Surrogate-model predictions

fcc Co (100)/AlB2-type YSi₂ (101̄0) junction by surrogate r2SCAN+rVV10 => ideal work of separation (W_sep) 3.77 J m-2
NdPt₂ (110)/Ge (110) junction by surrogate r2SCAN+rVV10 (remark: this method failed a lab check: work of separation) => ideal work of separation (W_sep) 2.69 J m-2
Cmcm CrB(010) on Pm-3m ZrRh3(100) by surrogate r2SCAN+rVV10 => ideal work of separation (W_sep) 4.79 J m-2
F-43m CdTe(100) on I4/mmm Ba2ZnN2(101) by surrogate r2SCAN+rVV10 => ideal work of separation (W_sep) 1.11 J m-2
Cmcm Fe3Al2Si4(010) on P42/mnm TaO2(100) by surrogate r2SCAN+rVV10 => ideal work of separation (W_sep) 1.55 J m-2
Cmcm ScGe(111) on P63/m Nb3Te4(10-10) by surrogate r2SCAN+rVV10 => ideal work of separation (W_sep) 1.3 J m-2
Cr₂AlC (0001)/SiO₂ (001) [P4₁2₁2] junction by surrogate r2SCAN+rVV10 (remark: this method failed a lab check: work of separation) => ideal work of separation (W_sep) 2.51 J m-2
Fm-3m Co(110) on P63mc CdBr2(0001) by surrogate r2SCAN+rVV10 (remark: this method failed a lab check: work of separation) => ideal work of separation (W_sep) 0.54 J m-2
NbAs (001)/BaSiO₃ (001) junction by surrogate r2SCAN+rVV10 (remark: this method failed a lab check: work of separation) => ideal work of separation (W_sep) 0.97 J m-2
NbRuSb (100)/Cu₂CdSnTe₄ (001) junction by surrogate r2SCAN+rVV10 => ideal work of separation (W_sep) 2.1 J m-2
Pb₂O₃ (101̄)/AlO₂H (100) junction by surrogate r2SCAN+rVV10 => ideal work of separation (W_sep) 0.78 J m-2
Ti₃Al (101̄0)/ScPO₄ (110) junction by surrogate r2SCAN+rVV10 (remark: this method failed a lab check: work of separation) => ideal work of separation (W_sep) 1.63 J m-2
fcc Co (110)/YMg (110) junction by surrogate r2SCAN+rVV10 => ideal work of separation (W_sep) 3.04 J m-2
P4/mmm MnGa(001) on Pm-3m NiAl(110) by surrogate r2SCAN+rVV10 => ideal work of separation (W_sep) 3.41 J m-2
Nb₂O₅ (100)/AlF₃ (0001) junction by surrogate r2SCAN+rVV10 => ideal work of separation (W_sep) 1.22 J m-2
KMgF₃ (110)/LaTaO₄ (001) junction by surrogate r2SCAN+rVV10 => ideal work of separation (W_sep) 1.07 J m-2
P63/mmc AlTi4N3(0001) on Pm-3m HoRh(111) by surrogate r2SCAN+rVV10 => ideal work of separation (W_sep) 3.95 J m-2
UO₃ (100)/c-BN (100) junction by surrogate r2SCAN+rVV10 => ideal work of separation (W_sep) 1.77 J m-2
LuPd (111)/NbSe₂ (0001) junction by surrogate r2SCAN+rVV10 => ideal work of separation (W_sep) 2.26 J m-2
Zr₃Te (100)/Ba₂ZnO₃ (001) junction by surrogate r2SCAN+rVV10 (remark: this method failed a lab check: work of separation) => ideal work of separation (W_sep) 2.04 J m-2
Pd₃Sn (110)/LiAlSi (110) junction by surrogate r2SCAN+rVV10 (remark: this method failed a lab check: work of separation) => ideal work of separation (W_sep) 2.85 J m-2
K₂Pt (111)/CuGaSe₂ (101) junction by surrogate r2SCAN+rVV10 => ideal work of separation (W_sep) 0.52 J m-2
NiMnSb (110)/ScPt₃ (100) junction by surrogate r2SCAN+rVV10 => ideal work of separation (W_sep) 3.5 J m-2
ThIr₅ (112̄1)/AlTi₄N₃ (0001) junction by surrogate r2SCAN+rVV10 => ideal work of separation (W_sep) 5.64 J m-2
PdGe (101)/YSi (111) junction by surrogate r2SCAN+rVV10 => ideal work of separation (W_sep) 2.23 J m-2
Bi₂O₂S (021)/Dy₂O₂Te (102) junction by surrogate r2SCAN+rVV10 => ideal work of separation (W_sep) 1.2 J m-2
Ru (0001)/BaMg₂Bi₂ (101̄1) junction by surrogate r2SCAN+rVV10 (remark: this method failed a lab check: work of separation) => ideal work of separation (W_sep) 1.91 J m-2
Pm-3m BaSnO3(100) on P42/mnm GeO2(100) by surrogate r2SCAN+rVV10 => ideal work of separation (W_sep) 1.1 J m-2
HfRu (111)/ZrB₁₂ (111) junction by surrogate r2SCAN+rVV10 => ideal work of separation (W_sep) 5.32 J m-2
Nb₃Al₂C (110)/LaOF (100) junction by surrogate r2SCAN+rVV10 (remark: this method failed a lab check: work of separation) => ideal work of separation (W_sep) 1.47 J m-2
P63/mmc Zr2InN(0001) on Cmcm LaRh(111) by surrogate r2SCAN+rVV10 => ideal work of separation (W_sep) 3.02 J m-2
P4/mmm FePt(001) on P63/mmc Ti(0001) by surrogate r2SCAN+rVV10 => ideal work of separation (W_sep) 6.12 J m-2